At the ML-r²SCAN level, Sr2NiIn2Sn4 in I4/mmm shows a plasma frequency of 4.7 eV.
At the ML-r²SCAN level, a dilute V solute in Ti in P63/mmc shows a heat of solution from its element of 0.5 eV.
At the ML-r2SCAN with HSE06's shift level, a-Se$_{0.43}$Ge$_{0.24}$Te$_{0.18}$Sb$_{0.15}$ (remark: a learned potential made the glass; this method failed a lab check) shows a predicted Tauc gap of 1.0 eV.
At the ML-r2SCAN+rVV10 level, Cs6PbI8 in R-3 shows a shear modulus of 5 GPa.
According to ML-r²SCAN, Zn$_2$Ga$_8$Sn in Cmmm, no. 65 has a formation energy of 0.1 eV per atom.
According to ML-r²SCAN, Hg$_4$S$_3$(SH)$_2$ in P-3m1, no. 164 has an electronic permittivity by r2SCAN of 6.8.
According to an ML model of the study of a defect (r2SCAN+rVV10, against HSE06's band edges), interstitial N in CaCd2Sb2 in P-3m1 (remark: further charges may be stable) has a defect's formation energy in mid-gap, under the growth that favours it of 2.7 eV.
At the ML-r2SCAN+rVV10 level, a-K$_{0.51}$Zr$_{0.39}$Ta$_{0.1}$O$_{1.29}$ (remark: a learned potential made the glass) shows a Young's modulus of 52 GPa.
According to ML-r2SCAN with HSE06 band edges, the MgIn/AlN(000-1) interface (remark: this method failed a lab check) has an electron barrier of 1.8 eV.
At the ML-r²SCAN level, La$_8$Sm$_8$ScInIr$_8$ in Pmma, no. 51 shows a plasma frequency of 2.1 eV.
According to ML-r2SCAN+rVV10 with HSE06 band edges, Fm-3m Au(111)/F-43m CuI(110) (remark: this method failed a lab check) has an electron barrier of 1.8 eV.
At the ML-r²SCAN level, amorphous Ta55Ga23Sn22 oxide (remark: a learned potential made the glass) shows a static dielectric constant of 15.
At the ML-r2SCAN with HSE06 band edges level, $\mathrm{Zr_{Ga}}$ in Ga$_3$ZrO$_6$ in R-3, no. 148 (in the growth that favours it most) (remark: further charges may be stable) shows a formation energy with Fermi level in mid gap of 0.3 eV.
According to ML-r²SCAN, the Fe_Si–Si_Fe double antisite in TiFe$_2$Si$_2$ in I4/mmm, no. 139 (charge: 0) has an energy to exchange two nearby atoms of 2.2 eV.
At the ML-r²SCAN level, Pd4AuTe in Cmmm, No. 65 shows a predicted band gap of 0.0 eV.
At the ML-r²SCAN level, crystalline TaWN2 on amorphous Al2O3 (remark: a learned potential made the glass) shows a unrelaxed work of separation of 1.2 J/m².